# Neural-network predictions (not first-principles results)

Task: estimate the ML-r2SCAN+U shifted to the HSE06 gap result for triclinic Hf2Ge4PbO13 (P-1).
Answer: refractive index for 589 nm light polarised parallel to the c-axis 1.93

Q: What does ML-r2SCAN shifted to the HSE06 gap give for tetragonal NiInBrO6 (P4_2nm)?
A: The refractive index for 589 nm light polarised parallel to the c-axis is 2.47.

Q: What does ML-r2SCAN shifted to the HSE06 gap give for orthorhombic Hf2Th2NbO10 (Pmma)?
A: The refractive index for 589 nm light polarised parallel to the c-axis is 2.25.

Task: estimate the ML-r2SCAN shifted to the HSE06 gap result for orthorhombic NdCrSe3 (Pnma).
Answer: refractive index for 589 nm light polarised parallel to the c-axis 3.72

Q: What does ML-r2SCAN shifted to the HSE06 gap give for orthorhombic Sr2TaN3 (Cmcm)?
A: The refractive index for 589 nm light polarised parallel to the c-axis is 2.64.

Task: estimate the ML-r2SCAN+U shifted to the HSE06 gap result for orthorhombic CoTl2O5N (Pmn2_1).
Answer: refractive index for 589 nm light polarised parallel to the c-axis 2.40

Q: What does ML-r2SCAN shifted to the HSE06 gap give for Rb6AcLaAl4O12 (P-3m1)?
A: The refractive index for 589 nm light polarised parallel to the c-axis is 1.70.

Task: estimate the ML-r2SCAN+U+rVV10 shifted to the HSE06 gap result for tetragonal Rb3MnCl7 (P4/mbm).
Answer: refractive index for 589 nm light polarised parallel to the c-axis 2.21

Q: What does ML-r2SCAN+U shifted to the HSE06 gap give for orthorhombic Ra2YWO6 (Amm2)?
A: The refractive index for 589 nm light polarised parallel to the c-axis is 2.16.

Q: What does ML-r2SCAN shifted to the HSE06 gap give for rhombohedral Na3Rh3NpS8 (R-3m)?
A: The refractive index for 589 nm light polarised parallel to the c-axis is 2.71.

Q: What does ML-r2SCAN+rVV10 shifted to the HSE06 gap give for Po3PdI4Br3 (P3m1)?
A: The refractive index for 589 nm light polarised parallel to the c-axis is 3.69.

Task: estimate the ML-r2SCAN shifted to the HSE06 gap result for tetragonal FrSn3 (I-4m2).
Answer: refractive index for 589 nm light polarised parallel to the c-axis 4.37

Q: What does ML-r2SCAN+rVV10 shifted to the HSE06 gap give for Rb4Ge(P2S6)2 (C2/c)?
A: The refractive index for 589 nm light polarised parallel to the c-axis is 2.19.

Task: estimate the ML-r2SCAN+U+rVV10 shifted to the HSE06 gap result for rhombohedral Mn3VI8 (R-3m).
Answer: refractive index for 589 nm light polarised parallel to the c-axis 2.19

Q: What does ML-r2SCAN shifted to the HSE06 gap give for NaOsMo2Se8 (I-4)?
A: The refractive index for 589 nm light polarised parallel to the c-axis is 3.54.

Task: estimate the ML-r2SCAN shifted to the HSE06 gap result for monoclinic LiNbSiO5 (C2/c).
Answer: refractive index for 589 nm light polarised parallel to the c-axis 2.03

Task: estimate the ML-r2SCAN+rVV10 shifted to the HSE06 gap result for tetragonal Fe2CuO2Br2 (I4/mmm).
Answer: refractive index for 589 nm light polarised parallel to the c-axis 2.22

Q: What does ML-r2SCAN+U shifted to the HSE06 gap give for orthorhombic CaMn2O4 (Cmcm)?
A: The refractive index for 589 nm light polarised parallel to the c-axis is 2.48.

Task: estimate the ML-r2SCAN shifted to the HSE06 gap result for orthorhombic Na3SiH7 (Cmm2).
Answer: refractive index for 589 nm light polarised parallel to the c-axis 1.75

Q: What does ML-r2SCAN+rVV10 shifted to the HSE06 gap give for rhombohedral ZnPbCl2 (R-3m)?
A: The refractive index for 589 nm light polarised parallel to the c-axis is 2.56.

Task: estimate the ML-r2SCAN shifted to the HSE06 gap result for orthorhombic Rb2Na4Zn3Te4Se2 (Ibam).
Answer: refractive index for 589 nm light polarised parallel to the c-axis 2.43

Q: What does ML-r2SCAN shifted to the HSE06 gap give for Ba6NaHf3N12 (P-1)?
A: The refractive index for 589 nm light polarised parallel to the c-axis is 2.63.

Task: estimate the ML-r2SCAN+rVV10 shifted to the HSE06 gap result for triclinic Al3Zn2Hg3P6Se22 (P-1).
Answer: refractive index for 589 nm light polarised parallel to the c-axis 2.84

Q: What does ML-r2SCAN+rVV10 shifted to the HSE06 gap give for hexagonal C9H21O4As (P6_3)?
A: The refractive index for 589 nm light polarised parallel to the c-axis is 1.58.

Task: estimate the ML-r2SCAN+rVV10 shifted to the HSE06 gap result for orthorhombic BaTeSe3 (Pna2_1).
Answer: refractive index for 589 nm light polarised parallel to the c-axis 3.78

Q: What does ML-r2SCAN shifted to the HSE06 gap with spin–orbit coupling give for orthorhombic Bi6PoO12 (Pnnm)?
A: The refractive index for 589 nm light polarised parallel to the c-axis is 2.55.

Task: estimate the ML-r2SCAN shifted to the HSE06 gap result for PdTi3Sn12O32 (Fmmm).
Answer: refractive index for 589 nm light polarised parallel to the c-axis 2.19

Task: estimate the ML-r2SCAN shifted to the HSE06 gap result for LiTlF4 (P31m).
Answer: refractive index for 589 nm light polarised parallel to the c-axis 1.63

Q: What does ML-r2SCAN shifted to the HSE06 gap with spin–orbit coupling give for tetragonal BaCa3Bi2O (P4/n)?
A: The refractive index for 589 nm light polarised parallel to the c-axis is 3.54.

Task: estimate the ML-r2SCAN+rVV10 shifted to the HSE06 gap result for tetragonal SrHgMo2O8 (I-4).
Answer: refractive index for 589 nm light polarised parallel to the c-axis 2.11

Q: What does ML-r2SCAN+rVV10 shifted to the HSE06 gap give for Tl2RhTaS4 (Fddd)?
A: The refractive index for 589 nm light polarised parallel to the c-axis is 3.28.

Q: What does ML-r2SCAN+rVV10 shifted to the HSE06 gap give for rhombohedral GeN (R-3)?
A: The refractive index for 589 nm light polarised parallel to the c-axis is 2.44.